Estimated by a model fitted to DFT

Compound; Theory; Remark; Result
P63/mmc TaS2(0001) on R-3m Pt3Te4(0001); ML-r2SCAN+rVV10; -; ideal work of separation (W_sep) 0.43 J m-2
Sr-ended SrHfO3(010) covered by Al(001); ML-r2SCAN+rVV10; this method failed a lab check: a work of adhesion's change between two substrates; separation work 1.03 J m-2
Fm-3m DyH2(111) on P-4m2 InGaSb2(001) [zincblende (100)]; ML-r2SCAN+rVV10; this method failed a lab check: work of separation; ideal work of separation (W_sep) 1.2 J m-2
CuMnAs(100) (P4/nmm) on ZnS(0001)A (P63mc); ML-r2SCAN+rVV10; this method failed a lab check: work of separation; ideal work of separation (W_sep) 1.35 J m-2
BaNb4O6(001) (P4/mmm) on Ga2O3(100) (C2/m); ML-r2SCAN+rVV10; this method failed a lab check: work of separation; ideal work of separation (W_sep) 1.7 J m-2
Nb2Se3(10-1) (P21/m) on W(110) (Pm-3n); ML-r2SCAN+rVV10; -; ideal work of separation (W_sep) 2.2 J m-2
AlF3(10−10) covered by CuZn(110); ML-r2SCAN+rVV10; this method failed a lab check: a work of adhesion's change between two substrates; separation work 0.22 J m-2
I41/amd BaCu2O2(100) on Cm ScAl3N4(010) [wurtzite (11-20)]; ML-r2SCAN+rVV10; -; ideal work of separation (W_sep) 2.05 J m-2